# Properties predicted by machine learning for known or invented materials

ML-r2SCAN with HSE06's shift predicts that Hf0.58Zr0.34Bi0.08O1.96 glass (remark: a learned potential made the glass; this method failed a lab check) has an estimated E_g (Tauc) of 4.7 eV.
ML-r2SCAN with HSE06 band edges gives a Si-for-Ga substitution (SiGa) in Ga2 O4 Zn1 (space group #74) (remark: further charges may be stable) a (0/+1) defect level above the top of the valence band of 3.3 eV.
ML-DFT-r2SCAN gives the crystalline TaWC2/HfO2 interface, interfacial oxygen 2 nm⁻² (remark: a learned potential made the glass) a work of separation with slabs frozen at the interface geometry of 3.5 J m⁻².
ML-r2SCAN+rVV10 gives the orthorhombic Bi2GeO5(100)/SiO2(001) (P4_12_12) interface, coincidence cell 4 (remark: this method failed a lab check) an ideal work of separation of 2.5 J m⁻².
ML-DFT-r2SCAN predicts that Zr and Nb on each other's sites in Zr3Nb4In (space group P4/mmm) (charge: 0) has a formation energy of a pair of neighbouring anti-site defects of -0.1 eV.
ML-DFT-r2SCAN gives the As1 H4 O8 P1 Tl2 (1 -1 0) surface (space group #1) (from the bulk band edges) an E_vac − E_VBM of 6.7 eV.
ML-DFT-r2SCAN gives the Ge1 Ru3 Ti2 (1 3 1) surface (space group #65) a work function of 4.5 eV.
ML-r2SCAN+U+rVV10 predicts that Na2Ni(CO3)2 (space group R-3) has a bulk modulus B of 78 GPa.
ML-r2SCAN+rVV10 with HSE06 band edges predicts that TiS3 monolayer/Pt3Sn(111) (remark: this method failed a lab check) has an n-type Schottky barrier height of 0.2 eV.
ML-r2SCAN+rVV10 gives the (10-12) surface of NaHf4GaSb2N2 (space group P63/mmc) a work function of 3.8 eV.
ML-HSE06 + spin-orbit coupling gives GaAs0.3125Sb0.6875/In0.5Al0.5P on InP(001) (remark: this method failed a lab check) a ΔE_v (GaAs0.3125Sb0.6875 relative to In0.5Al0.5P) of 1.1 eV.
ML-r2SCAN+rVV10 with HSE06 band edges predicts that Bi(0001) on top of orthorhombic perovskite-structured LaInO3(001) has an n-type Schottky barrier height of 1.8 eV.
ML-DFT-r2SCAN predicts that Li5 Na1 S6 Zn3 (space group #157) (at T = 300 K) has a k_L (no isotope scattering) of 4 W m-1 K-1.
ML-DFT-r2SCAN predicts that Be12Co4AgB (space group Pm) has a ΔE_f of -0.1 eV per atom.
ML-DFT-r2SCAN gives Au1 Cd2 La5 (space group #140) a ΔE_f of -0.4 eV per atom.
ML-r2SCAN and r2SCAN+rVV10 gives Sn2GeSe4 (space group Pnma) an ε_inf of 10.